Ba7SrCaSi12O15C6N20 [P1]
functional: ML-PBE0
total (electronic + ionic) dielectric constant: 8.7

NaCl(001) with a Sn(100) overlayer
functional: ML-r2SCAN+rVV10 with HSE06 band edges
Schottky barrier to the conduction band: 3.13 eV

InGeTe3 bilayer
functional: ML-r2SCAN+rVV10
remark: this method failed a lab check
separation energy per unit area: 0.264 J m⁻²

W-terminated W2B(001) with a Zn(0001) overlayer
functional: ML-r2SCAN+rVV10
remark: this method failed a lab check
interface separation energy: 3.31 J m⁻²

In3PtNa3O8(10-2) [R-3m], from the bulk band edges
functional: ML-HSE06
IP: 5.79 eV

Co16Zr6Mg22Y9 [Pm]
functional: ML-r²SCAN
shear modulus: 30.9 GPa

amorphous Zn26Te45S20Se9
functional: ML-r2SCAN+rVV10
remark: a learned potential made the glass
elastic modulus (E): 26.0 GPa

Pd2Mn5Sc3Si5 [I4mm]
functional: ML-r²SCAN
shear modulus: 63 GPa

GaAlSe3 [Cmc2_1]
functional: ML-r2SCAN and r2SCAN+rVV10
high-frequency dielectric constant ε∞: 6.71

Lu2SiO5(10-1) (C2/c)/GeTe(11-20) (R3m) interface
functional: ML-r2SCAN+rVV10 with HSE06 band edges
VBM of Lu2SiO5 relative to GeTe: -3.98 eV

Pb-terminated PbTiO3(100) with a TiAl(101) overlayer
functional: ML-r2SCAN+rVV10 with HSE06 band edges
Schottky barrier to the conduction band: 0.59 eV

Rb3Te2Au3Se [P2_12_12]
functional: ML-HSE06
high-frequency dielectric constant ε∞: 5.22

amorphous Si45As25Te16Se14
functional: ML-r²SCAN
remark: a learned potential made the glass
static relative permittivity: 11.5

La2Ti4O11 [P2_1/c], titanium self-interstitial (Ti_i)
functional: ML-HSE06
remark: further charges may be stable
(0/-1) defect level above the top of the valence band: 4.29 eV

CaSi on AlAs(001)
functional: ML-r²SCAN
specific interfacial energy: -0.30 J m⁻²

TiSb on InP(110)
functional: ML-r2SCAN with HSE06 band edges
remark: this method failed a lab check
Schottky barrier to the conduction band: 0.21 eV